# Machine-learning estimates (not calculations)

According to ML-r²SCAN with spin–orbit coupling, SiOSe [P-4] has a bandgap (r2SCAN, SOC included) of 3.4 eV.